Surrogate-model predictions

Calculations on Nb on Hf's site next to Ta on Hf's site in monoclinic HfO2 (P21/c) with ML-hybrid DFT (HSE06) (remark: shallow levels aren't counted) yield a transition level ε(0/-) measured from the VBM of 4.75 eV.
With ML-estimated hybrid DFT (HSE06), we obtain for Fe on Zr's site next to Na on Zr's site in monoclinic ZrO2 (P21/c) a pairing energy (Fe_{Zr}^{+} + Na_{Zr}^{-} → (Fe_{Zr}-Na_{Zr})^{0}, > 0 is attractive) of 0.72 eV.
Calculations on a pair made of a silver dopant on a silicon site and a gallium dopant on a carbon site in 4H-CSi (P6_3mc) with ML-estimated hybrid DFT (HSE06) (remark: shallow levels aren't counted) yield a transition level ε(-/2-) measured from the VBM of 1.89 eV.
Calculations on a pair made of a chlorine dopant on an oxygen site and a phosphorus dopant on an aluminum site in θ-Al2O3 with surrogate hybrid DFT (HSE06) (remark: shallow levels aren't counted) yield a transition level ε(3+/+) measured from the VBM of 3.51 eV.
Calculations on F on O's site next to Fe on Si's site in alpha-quartz SiO2 (P3221) with surrogate hybrid DFT (HSE06) yield a pairing energy (neutral pair from neutral constituents, > 0 is attractive) of 5.48 eV.